Values estimated by a neural network for real and hypothetical materials (not calculations)

Within ML-r2SCAN+rVV10 with HSE06 band edges, the PbZrO3(100)/PbZrO3(001) interface is found to have a ΔE_v (film relative to the substrate) of 0.41 eV. Pn-3m SiC2N4(110) on I-4 Cu2ZnSnSe4(100) was studied in ML-r2SCAN+rVV10 with HSE06 band edges, where its ΔE_v (SiC2N4 relative to Cu2ZnSnSe4) equals -1.94 eV. Within ML-r2SCAN+rVV10 with HSE06 band edges, the B6P(10-11)/RbLaO2(10-14) interface is found to have a ΔE_v (B6P relative to RbLaO2) of -0.39 eV. Within ML-r2SCAN+rVV10 with HSE06 band edges, the cubic ZnS(110)/Zn3Mo2O9(001) interface is found to have a ΔE_v (ZnS relative to Zn3Mo2O9) of 1.23 eV.